Pd$_{3}$Si in Pnma; ML-DFT (r2SCAN) (remark: without LO-TO splitting); highest phonon wavenumber at q = 0 (without LO–TO splitting): 389 cm⁻¹
Ga$_{7}$BP$_{8}$ in F$\bar{4}$3m, P-on-B antisite; ML-r2SCAN with HSE06 band edges (remark: further charges may be stable); (0/-) thermodynamic transition level above the valence band edge: 1.8 eV
Mn$_{3}$NiAl$_{4}$ in P4/mmm; ML-DFT (r2SCAN); bulk elastic modulus: 111 GPa
Fr$_{2}$Cs$_{2}$Pd$_{3}$Se$_{6}$ in I4/mmm; ML-r2SCAN+rVV10 (remark: without LO-TO splitting); highest phonon wavenumber at q = 0 (without LO–TO splitting): 260 cm⁻¹
Hf$_{8}$BC$_{7}$(100) surface in Fm$\bar{3}$m; ML-DFT (r2SCAN); WF: 3.8 eV
amorphous Si$_{0.45}$Al$_{0.35}$Hf$_{0.2}$O$_{0.66}$N$_{0.78}$; ML-r2SCAN+rVV10 (remark: a learned potential made the glass); elastic modulus (E): 174 GPa
monolayer TiS3 on TiN(110); ML-r2SCAN+rVV10 with HSE06 band edges (remark: this method failed a lab check); n-type SBH: 0.2 eV
ZrFeO$_{3}$ in R$\bar{3}$c; ML-r2SCANh; high-frequency dielectric constant: 5.0
Ra$_{4}$NaNp$_{2}$VO$_{12}$ in Fm$\bar{3}$m; ML-DFT (r2SCAN); high-frequency dielectric constant: 4.9
amorphous Se$_{43}$Hf$_{33}$Zr$_{24}$; ML-r2SCAN with HSE06's shift (remark: a learned potential made the glass; this method failed a lab check); estimated band gap energy by the Tauc method: 2.7 eV
Zr$_{3}$RhGa$_{5}$ in P$\bar{6}$2m; ML-DFT (r2SCAN); Drude plasma energy ħΩ_p: 2.9 eV
RbKSn$_{2}$Sb$_{2}$ in P3m1; ML-r2SCAN+rVV10; bulk elastic modulus: 26 GPa
RuZr3O8 in Immm, O migration by the vacancy mechanism, path: the easiest; ML-r2SCAN on a learned potential's paths; barrier height for migration: 1.0 eV
Cs3LaAc2O6 in C2/m; ML-hybrid DFT (HSE06); high-frequency dielectric constant: 3.6
strontium monotelluride(110) surface in Fm$\bar{3}$m, from the bulk band edges; ML-DFT (r2SCAN); VBM depth below vacuum: 4.7 eV
Al$_{0.4375}$Ga$_{0.5625}$As$_{0.4375}$Sb$_{0.5625}$/Al$_{0.625}$In$_{0.375}$As heterostructure (substrate: InP(001)); ML-HSE06 + spin-orbit coupling (remark: this method failed a lab check); valence band offset (Al$_{0.4375}$Ga$_{0.5625}$As$_{0.4375}$Sb$_{0.5625}$ relative to In$_{0.375}$Al$_{0.625}$As): 0.6 eV